Values estimated by a neural network (not first-principles results)

| Compound | Symmetry | Case | Functional | Remark | Result |
|---|---|---|---|---|---|
| La<sub>3</sub>Pt<sub>8</sub>Ag | R3m, #160 | - | ML-r2SCAN meta-GGA | - | ω<sub>p</sub> 3.36 eV |
| Ti<sub>6</sub>Fe<sub>7</sub>Ag<sub>4</sub>BiSb<sub>3</sub> | C2/m, #12 | - | ML-r2SCAN+rVV10 | - | incompressibility 114 GPa |
| TlCaP<sub>3</sub>O<sub>9</sub> | Pnma, #62 | - | ML-r2SCAN meta-GGA | - | m<sub>e</sub>* 1.25 m_0 |
| YAgHg<sub>2</sub>F<sub>8</sub> | R-3, #148 | - | ML-r2SCAN meta-GGA | without LO-TO splitting | highest-frequency Γ mode without LO–TO splitting 448 1/cm |
| (0 1 0)-oriented AgBiGe<sub>2</sub>O<sub>6</sub> surface | C2/c, #15 | from the bulk band edges | ML-r2SCAN+U | - | valence band maximum below the vacuum level 6.36 eV |
| (0 0 1)-oriented Ru<sub>2</sub>Hf<sub>2</sub>ZrGe<sub>3</sub> surface | Cmcm, #63 | - | ML-r2SCAN meta-GGA | - | vacuum work function 3.73 eV |
| amorphous Si84B16 oxynitride with 27% N | - | - | ML-r2SCAN meta-GGA | a learned potential made the glass | low-frequency dielectric constant 4.66 |
| Sr4SbPO | I4mm | - | ML-r2SCAN meta-GGA | - | predicted E<sub>gap</sub> 1.52 eV |
| In<sub>0.75</sub>Ga<sub>0.25</sub>As<sub>0.4375</sub>P<sub>0.5625</sub>–Al<sub>0.75</sub>Ga<sub>0.25</sub>As<sub>0.6875</sub>Sb<sub>0.3125</sub> heterointerface (substrate: In<sub>0.75</sub>Al<sub>0.25</sub>As(001)) | - | - | ML-HSE06 with spin–orbit coupling | this method failed a lab check | valence band offset (In<sub>0.75</sub>Ga<sub>0.25</sub>As<sub>0.4375</sub>P<sub>0.5625</sub> relative to Al<sub>0.75</sub>Ga<sub>0.25</sub>As<sub>0.6875</sub>Sb<sub>0.3125</sub>) -0.18 eV |
| amorphous Lu0.8Si0.2O1.16N0.29 on GaN | - | - | ML-r2SCAN with hybrid band edges | a learned potential made the glass; this method failed a lab check | electron tunneling barrier 1.59 eV |
| GeRu<sub>2</sub>O<sub>5</sub> | Pmn2<sub>1</sub>, #31 | - | ML-r2SCAN meta-GGA | without LO-TO splitting | highest-frequency Γ mode without LO–TO splitting 749 1/cm |
| AcPO<sub>4</sub> | I4<sub>1</sub>/amd, #141 | - | ML-HSE06 hybrid DFT | - | electronic part of the relative permittivity (ε<sub>el</sub>) 2.89 |
| Ga<sub>0.75</sub>Al<sub>0.25</sub>As–MgS heterointerface (substrate: Si(001)) | - | - | ML-HSE06 with spin–orbit coupling | this method failed a lab check | valence band offset (Al<sub>0.25</sub>Ga<sub>0.75</sub>As relative to MgS) 2.48 eV |
| amorphous Ni57Ti43 | - | - | ML-r2SCAN meta-GGA | a learned potential made the glass | per-atom formation energy -0.30 eV/atom |
| Pd5B2 on GaSb(110) | - | - | ML-r2SCAN with HSE06 band edges | this method failed a lab check | φ<sub>Bn</sub> 0.38 eV |
| LiCl (110) with a K (110) overlayer | - | - | ML-r2SCAN+rVV10 with HSE06 band edges | - | φ<sub>Bn</sub> 1.83 eV |
| (0 1 0)-oriented K<sub>4</sub>Al<sub>2</sub>O<sub>5</sub> surface | P2<sub>1</sub>/c, #14 | from the bulk band edges | ML-r2SCAN+U | - | valence band maximum below the vacuum level 3.52 eV |
| a-Ge<sub>11</sub>Sb<sub>9</sub>Se<sub>41</sub>Si<sub>39</sub> | - | - | ML-r2SCAN+rVV10 | a learned potential made the glass | E-modulus 36.5 GPa |
| interface between Mo<sub>3</sub>Si and AlN (000-1) | - | - | ML-r2SCAN meta-GGA | - | interface energy E<sub>int</sub> 2.62 J/m² |
| La<sub>2</sub>FeGe<sub>2</sub> | C2/m, #12 | neutral Ge vacancy, germanium-rich environment | ML-r2SCAN meta-GGA | - | energy of formation 2.44 eV |
| LiPr<sub>4</sub>Sn<sub>8</sub> | Pmm2, #25 | migration of the Pr vacancy, path: the easiest | ML-r2SCAN on a learned potential's paths | - | diffusion barrier 1.86 eV |
| ZrY<sub>5</sub>N<sub>5</sub> | Pm, #6 | - | ML-DFT-LDA | - | predicted E<sub>gap</sub> 0.00 eV |
| Cs2WS4 | Pnma | (010) surface | ML-r2SCAN+rVV10 | - | surface energy per unit area 0.24 J/m² |
| K<sub>2</sub>SrCl<sub>4</sub> | Pbam, #55 | - | ML-r2SCAN+rVV10 | - | predicted E<sub>gap</sub> 5.64 eV |
| Ag<sub>3</sub>CuNb<sub>4</sub>O<sub>12</sub> | P1, #1 | - | ML-DD-r2SCANH with spin-orbit coupling | - | predicted E<sub>gap</sub> 2.20 eV |
| indium antimonate (InSbO<sub>4</sub>) | I4<sub>1</sub>md, #109 | - | ML-r2SCAN meta-GGA | without LO-TO splitting | highest-frequency Γ mode without LO–TO splitting 778 1/cm |
| BaTaO2N | Pmc21 | - | ML-r2SCAN meta-GGA | - | m<sub>e</sub>* 0.60 m_0 |
| V<sub>4</sub>CrRu | Cmmm, #65 | - | ML-r2SCAN meta-GGA | - | G-modulus 105 GPa |
| Ba<sub>11</sub>Bi<sub>10</sub> | I4/mmm, #139 | - | ML-r2SCAN+rVV10 | - | predicted E<sub>gap</sub> 0.00 eV |
| a-TaSiO<sub>x</sub>N<sub>y</sub> (Ta:Si = 55:45, O:N = 61:39) | - | - | an ML model of a learned potential | - | mass density (ρ) 5.62 g cm⁻³ |
| Al<sub>0.6875</sub>In<sub>0.3125</sub>N–Ga<sub>0.9375</sub>Al<sub>0.0625</sub>N heterointerface (substrate: In<sub>0.375</sub>Ga<sub>0.625</sub>N(0001)) | - | - | ML-HSE06 with spin–orbit coupling | this method failed a lab check | valence band offset (In<sub>0.3125</sub>Al<sub>0.6875</sub>N relative to Al<sub>0.0625</sub>Ga<sub>0.9375</sub>N) -0.17 eV |
| cubic SiGe (110)/orthorhombic Zn<sub>2</sub>SnO<sub>4</sub> (010) [spinel (110)] | - | - | ML-r2SCAN+rVV10 | this method failed a lab check | ideal work of separation (W<sub>sep</sub>) 2.84 J/m² |